# Machine-learning estimates for materials that may not exist (not first-principles results)

Task: estimate the ML-r2SCAN+rVV10 with HSE06 band edges result for Pb(001) on Zr-ended CaZrO3(010) (orthorhombic perovskite structure).
Answer: φ_Bn 2.17 eV

Q: What does ML-r2SCAN meta-GGA give for platinum containing dissolved tellurium at 800 kelvin?
A: The free energy of solute segregation to grain boundaries is -0.72 eV.

Task: estimate the ML-HSE06 hybrid DFT result for a Sb vacancy in Nb2Fe2BiSb (space group Pm) (remark: further charges may be stable).
Answer: ε(-/0) − E_v 0.73 eV

Task: estimate the ML-r2SCAN+rVV10 with HSE06 band edges result for a S vacancy in Ag3TaS4 (space group P-43m) (optimal growth conditions for forming the defect) (remark: further charges may be stable).
Answer: formation energy with the Fermi level at midgap 2.14 eV

Q: What does ML-r2SCAN meta-GGA give for the (101) surface of Zn5O4 (space group I4/m)?
A: The WF is 3.99 eV.

Task: estimate the ML-HSE06 hybrid DFT result for an O dopant on a N site in ThNBr (space group P4/nmm) (remark: further charges may be stable).
Answer: ε(0/+) − E_v 3.68 eV

Task: estimate the ML-r2SCAN with HSE06 band edges result for a Sc dopant on a Cu site in CuAlGeS4 (space group I-4) (optimal growth conditions for forming the defect) (remark: further charges may be stable).
Answer: formation energy with the Fermi level at midgap 2.58 eV

Q: What does ML-HSE06 on a learned potential's paths give for Y vacancy migration in orthorhombic YInO3 (ion charge: 3, path: the easiest)?
A: The activation energy for migration is 2.78 eV.

Q: What does ML-r2SCAN meta-GGA give for Y3ScO6 (space group R-3)?
A: The isotope-pure κ_ph at T = 300 K, averaged over directions (BTE, r2SCAN) is 12.4 W m-1 K-1.

Task: estimate the ML-r2SCAN+rVV10 result for Y4Bi2TeAs (space group P4/mmm).
Answer: bulk modulus B_0 67 GPa

Task: estimate the ML-r2SCAN meta-GGA result for Ga2Ge3PN7(100) (space group I-42d).
Answer: specific surface energy 1.49 J m-2

Q: What does ML-r2SCAN with HSE06 band edges give for the LaNi3/GaN(10-10) contact (remark: this method failed a lab check)?
A: The φ_Bn is 1.09 eV.

Q: What does ML-r2SCAN with HSE06's shift give for amorphous Si49Al28P23 oxide (remark: a learned potential made the glass; this method failed a lab check)?
A: The predicted Tauc band gap is 7.17 eV.

Q: What does ML-r2SCAN meta-GGA give for CsBiS2 (space group R-3m)?
A: The electronic part of the relative permittivity at the r²SCAN level is 7.12.

Q: What does ML-r2SCAN meta-GGA give for Be2HfO4 (space group R-3)?
A: The electronic part of the relative permittivity at the r²SCAN level is 3.34.

Q: What does ML-r2SCAN meta-GGA give for the LaIr2/AlN(0001) contact?
A: The areal energy density of the interface is 1.83 J m-2.

Q: What does ML-r2SCAN meta-GGA give for Mn2LiNi9 (space group P4/mmm)?
A: The bulk modulus B_0 is 173 GPa.

Task: estimate the ML-r2SCAN+rVV10 result for ordered Cs0.75Rb0.25InTe0.5Se1.5 (space group P-3m1).
Answer: predicted E_g 1.41 eV

Task: estimate the ML-r2SCAN meta-GGA result for K8Ag8Bi7InCl40(112) (space group P-1).
Answer: ionisation energy 6.36 eV

Q: What does ML-r2SCAN meta-GGA give for Zr3TaCo8 (space group R3m)?
A: The E_f is -0.19 eV atom⁻¹.

Task: estimate the ML-HSE06 hybrid DFT result for La5W2O12 (space group C2/m).
Answer: high-frequency dielectric constant ε_∞ 4.58

Task: estimate the ML-r2SCAN meta-GGA result for Ta2In12Ag3Ge3(100) (space group Amm2).
Answer: specific surface energy 0.58 J m-2

Q: What does ML-r2SCAN meta-GGA give for the GdB2/O-terminated diamond(111) contact?
A: The areal energy density of the interface is -6.78 J m-2.

Q: What does ML-r2SCAN+rVV10 give for the MoSi2N4 monolayer/PdBi2 interface?
A: The unrelaxed interfacial cleavage energy is 0.31 J m-2.

Task: estimate the ML-r2SCAN meta-GGA result for RbSc3O5 (space group P21) (temperature: 300).
Answer: isotope-pure κ_ph at T = 300 K, averaged over directions (BTE, r2SCAN) 3.3 W m-1 K-1

Q: What does ML-r2SCAN+rVV10 with HSE06 band edges give for Im-3m Li(110) on P-3m1 SrMg2As2(0001) (remark: this method failed a lab check)?
A: The φ_Bn is 0.34 eV.

Task: estimate the ML-r2SCAN+rVV10 result for Sn0.44Se0.3S0.26 glass (remark: a learned potential made the glass).
Answer: formation energy -0.30 eV atom⁻¹

Task: estimate the ML-r2SCAN with HSE06 band edges result for a vanadium dopant on an O site in Al3O3N (space group R-3m) (remark: further charges may be stable).
Answer: ε(0/+) − E_v 2.99 eV

Q: What does an ML model of the study of adsorption in HSE06+D4 (starting from r2SCAN's structures) give for Sc4Nb4C3N5(101) (space group I4/mmm)?
A: The hydrogen adsorption energy E_ads at the HSE06-D4 level is -0.61 eV.

Task: estimate the ML-HSE06 hybrid DFT result for ordered MnTe0.2S0.8 (space group I-4).
Answer: predicted E_g 2.80 eV

Q: What does ML-r2SCAN meta-GGA give for Rb2IrTe3Se12 (space group P2)?
A: The average electron effective mass is 2.01 m_e.

Task: estimate the ML model of a dielectric-dependent hybrid + SOC result for CaSnO3/LaScO3 on Sr0.5Pb0.5Zr0.25Ge0.75O3(001) (remark: this method failed a lab check).
Answer: VBO (CaSnO3 relative to LaScO3) -0.95 eV